Machine-learning estimates, not calculations

alpha-Al2O3 (R-3c), Ca_{Al}-Ag_{Al} pair by ML-hybrid DFT (HSE06) → binding energy E_b ((Ag_{Al}–Ca_{Al})^- formed from Ag_{Al}^0 + Ca_{Al}^-, energy cost of separating the pair) 0.69 eV
zincblende SiC, Li_{i}-As_{Si} pair by surrogate hybrid DFT (HSE06) → binding energy E_b ((As_{Si}–Li_{i})^2+ formed from As_{Si}^+ + Li_{i}^+, energy cost of separating the pair) -0.47 eV
β-Ga2O3 (C2/m), V_{Ga}-B_{Ga} pair by ML-estimated hybrid DFT (HSE06) → binding energy E_b ((B_{Ga}–V_{Ga})^2- formed from B_{Ga}^0 + V_{Ga}^2-, energy cost of separating the pair) 0.48 eV
monoclinic HfO2 (P21/c), Ca on Hf's site next to interstitial N by estimated hybrid DFT (HSE06) → binding energy E_b ((Ca_{Hf}–N_{i})^3+ formed from Ca_{Hf}^0 + N_{i}^3+, energy cost of separating the pair) 1.04 eV
diamond cubic Si (Fd-3m), F on Si's site next to interstitial Cl by estimated hybrid DFT (HSE06) → binding energy E_b ((F_{Si}–Cl_{i})^+ formed from F_{Si}^0 + Cl_{i}^+, energy cost of separating the pair) 2.21 eV
wurtzite AlN (P6_3mc), N_{i}-Zn_{Al} pair by estimated hybrid DFT (HSE06) → binding energy E_b ((Zn_{Al}–N_{i})^2+ formed from Zn_{Al}^0 + N_{i}^2+, energy cost of separating the pair) 1.82 eV